Surrogate-model predictions

RhSi(110) with a Cu3Au(111) overlayer was studied in ML-r²SCAN+rVV10 (remark: this method has passed no lab check, and failed one on pairs that react), where its interface separation energy equals 2.79 J/m².

Pm-3m ScPd3(100) on I-42m Cu2HgGeS4(001) was studied in ML-r²SCAN+rVV10 (remark: this method failed a lab check: work of separation), where its work of separation per unit area equals 2.34 J/m².

Within ML-r²SCAN+rVV10, BaHCl(001) grown on Rb2SnCl6(100) is found to have a work of separation per unit area of 0.15 J/m².

Fd-3m LuIr2(111) on Im-3m Nb(110) was studied in ML-r²SCAN+rVV10, where its work of separation per unit area equals 5.33 J/m².

P21/c MoO2(100) on Pm-3m NbRh3(110) was studied in ML-r²SCAN+rVV10, where its work of separation per unit area equals 2.36 J/m².

Pd2Si(0001) with a Pt(111) overlayer was studied in ML-r²SCAN+rVV10 (remark: this method has passed no lab check, and failed one on pairs that react), where its interface separation energy equals 3.52 J/m².

Within ML-r²SCAN+rVV10, Cu(111) grown on NaYS2(0001) (remark: this method failed a lab check: work of separation) is found to have a work of separation per unit area of 0.42 J/m².

Within ML-r²SCAN+rVV10, CuScO2(11-20) grown on ZnSnO3(11-20) is found to have a work of separation per unit area of 1.55 J/m².

LaS(100) grown on SrS(100) was studied in ML-r²SCAN+rVV10 (remark: this method failed a lab check: work of separation), where its work of separation per unit area equals 1.34 J/m².

Within ML-r²SCAN+rVV10, Pt(110) grown on LaAsTe(101) (remark: this method failed a lab check: work of separation) is found to have a work of separation per unit area of 2.37 J/m².

Within ML-r²SCAN+rVV10, LaMg3(110) grown on NbSe2(0001) is found to have a work of separation per unit area of 1.87 J/m².

Within ML-r²SCAN+rVV10, Nb2Se(100) grown on Cr(100) is found to have a work of separation per unit area of 2.31 J/m².

Fm-3m ScSe(100) on Fm-3m Rh2P(111) was studied in ML-r²SCAN+rVV10, where its work of separation per unit area equals 2.02 J/m².

Within ML-r²SCAN+rVV10, In6S7(101) grown on InSe(0001) [P-6m2] is found to have a work of separation per unit area of 0.24 J/m².

Within ML-r²SCAN+rVV10, Fm-3m Au(110) on P4mm BaTiO3(210) (remark: this method failed a lab check: work of separation) is found to have a work of separation per unit area of 1.12 J/m².

P4/mmm NbRu(101) on Fm-3m TiN(100) was studied in ML-r²SCAN+rVV10, where its work of separation per unit area equals 3.25 J/m².

Within ML-r²SCAN+rVV10, NbGa3(101) grown on NaCl(100) (remark: this method failed a lab check: work of separation) is found to have a work of separation per unit area of 0.37 J/m².

Within ML-r²SCAN+rVV10, P6222 NbGe2(10-11) on Cmcm ZrTe5(010) is found to have a work of separation per unit area of 0.9 J/m².

Co2MnGe(110) grown on Co2FeAl(110) was studied in ML-r²SCAN+rVV10, where its work of separation per unit area equals 5.5 J/m².

Na2O(111) with a Pt3Sn(111) overlayer was studied in ML-r²SCAN+rVV10 (remark: this method failed a lab check: a work of adhesion's change between two substrates), where its interface separation energy equals 0.79 J/m².

RhSi(100) grown on RuB2(001) was studied in ML-r²SCAN+rVV10, where its work of separation per unit area equals 3.73 J/m².

Co2Si(001) grown on LaN(100) was studied in ML-r²SCAN+rVV10 (remark: this method failed a lab check: work of separation), where its work of separation per unit area equals 2.74 J/m².

Within ML-r²SCAN+rVV10, Ge(110) grown on LaInO3(100) is found to have a work of separation per unit area of 1.44 J/m².

Fm-3m VH2(110) on Pnma ScAlO3(100) was studied in ML-r²SCAN+rVV10 (remark: this method failed a lab check: work of separation), where its work of separation per unit area equals 1.97 J/m².

HfC(100) grown on Ac(110) was studied in ML-r²SCAN+rVV10, where its work of separation per unit area equals 1.58 J/m².

Ta2Si(112) with a Sc(0001) overlayer was studied in ML-r²SCAN+rVV10 (remark: this method has passed no lab check, and failed one on pairs that react), where its interface separation energy equals 3.78 J/m².

Within ML-r²SCAN+rVV10, Fd-3m YPt2(110) on Fd-3m Ge(110) (remark: this method failed a lab check: work of separation) is found to have a work of separation per unit area of 2.39 J/m².

Within ML-r²SCAN+rVV10, LaMg3(110) grown on In(101) is found to have a work of separation per unit area of 1.68 J/m².

Within ML-r²SCAN+rVV10, MgAg(110) grown on BiFeO3(11-20) (remark: this method failed a lab check: work of separation) is found to have a work of separation per unit area of 2.14 J/m².

NbGa3(001) grown on Cu3TaTe4(100) was studied in ML-r²SCAN+rVV10 (remark: this method failed a lab check: work of separation), where its work of separation per unit area equals 0.95 J/m².

Within ML-r²SCAN+rVV10, Ca2AsI(0001) grown on KLaO2(0001) is found to have a work of separation per unit area of 0.19 J/m².

Within ML-r²SCAN+rVV10, Gd2BiO2(101) grown on HgIn(10-14) is found to have a work of separation per unit area of 1.01 J/m².